Values estimated by a neural network for known or invented materials (not first-principles results).

With ML-r²SCAN, we obtain for a (112) slab of intermetallic MgNbOsW (space group P4/mmm) an E$_{ads}$ of NH$_{3}$ (r2SCAN) of -1.23 eV.
With ML-r²SCAN, we obtain for intermetallic Ca$_{2}$Fe$_{3}$ (space group Immm) an unscreened plasma frequency of 2.84 eV.
Calculations on a nitrogen dopant on an oxygen site ($\mathrm{N_{O}}$) in BaTiTeO$_{6}$ (space group P312) with ML-r²SCAN with HSE06 band edges (remark: further charges may be stable) yield an ε(0/1-) − E$_{v}$ of 2.43 eV.
With ML-r²SCAN, we obtain for a (11-20) slab of PTiSn (space group P6$_{3}$/mmc) a surface energy per unit area of 0.83 J m-2.
Calculations on a (001) slab of LaBiO$_{3}$ (lanthanum bismuth oxide) (space group Pnma) with ML-r²SCAN+rVV10 yield an ionization potential of 4.69 eV.
Calculations on Ag vacancy in Ag2CdSiTe4 (space group I-4) with ML-r²SCAN with HSE06 band edges (remark: further charges may be stable) yield an ε(0/1-) − E$_{v}$ of 0.05 eV.
With ML-r²SCAN, we obtain for a (10-10) slab of Nb$_{2}$O$_{5}$ (niobium pentoxide) (space group P6$_{3}$/mmc) an ionization potential of 7.64 eV.
Calculations on Sr (111) on top of SrF$_{2}$ (111) with ML-r²SCAN+rVV10 (remark: this method failed a lab check) yield an interface separation energy of 0.44 J m-2.
With ML-r²SCAN, we obtain for Tl$_{2}$GaCl$_{9}$ (thallium gallium chloride) (space group C222$_{1}$) (at 300 K) an isotope-pure lattice thermal conductivity (LTC) of 0.310 W/(m·K).
With ML-r²SCAN+rVV10, we obtain for a (100) slab of intermetallic Ba$_{4}$AgAu (space group C2/c) a WF of 2.51 eV.
With ML-r²SCAN, we obtain for BiGeReO$_{6}$ (space group P-31c) a K$_{0}$ of 161 GPa.
With ML-HSE06+SOC, we obtain for the In$_{x}$Ga$_{1-x}$P (x = 0.75)–GaAs$_{1-x}$P$_{x}$ (x = 0.6875) heterointerface, strained to AlAs$_{0.4375}$P$_{0.5625}$ (110) (remark: this method failed a lab check) an electron barrier from In$_{0.75}$Ga$_{0.25}$P into GaAs$_{0.3125}$P$_{0.6875}$ of 0.41 eV.
Calculations on melt-quenched amorphous tantalum silicon scandium yttrium oxynitride (Si/(Ta+Si+Sc+Y) = 0.32, Sc/(Ta+Si+Sc+Y) = 0.18, Y/(Ta+Si+Sc+Y) = 0.03, N/(N+O) = 0.17) with an ML model of a learned potential yield a mass density (ρ) of 5.42 g/cc.
Calculations on melt-quenched amorphous W$_{0.64}$Fe$_{0.12}$C$_{0.14}$N$_{0.1}$ with ML-r²SCAN (remark: a learned potential made the glass) yield a mass density (ρ) of 15.81 g/cc.
With ML-HSE, we obtain for Ag2IBr (space group I-42d) an estimated E$_{gap}$ of 2.40 eV.
With ML-r²SCAN, we obtain for NiCr$_{2}$Se$_{4}$ (nickel chromium selenide) (space group C2/m) an estimated E$_{gap}$ of 0.14 eV.